Calculated results with some random noise added

C on Al's site next to C on Al's site in alpha-Al2O3 (R-3c) was studied in approximate HSE06 (remark: C_Al–C_Al(-4) may not be converged), where its ε(-2/-4) − E_V equals 5.84 eV.